Update: trigonal TiSe1.92S0.08 (No. 164) ML-estimated elastic stiffness constant C12 is 31.5 GPa.